Crystal	Theory	Remark	Result
Sn0.46875Ge0.53125/Ge on GaAs(001)	ML-HSE06+SOC	this method failed a lab check	valence-band edge of Sn0.46875Ge0.53125 above that of Ge 0.34 eV
MgS0.1875Se0.8125/In0.6875Ga0.3125P on GaP0.3125Sb0.6875(001)	ML-HSE06+SOC	this method failed a lab check	valence-band edge of MgS0.1875Se0.8125 above that of In0.6875Ga0.3125P -1.50 eV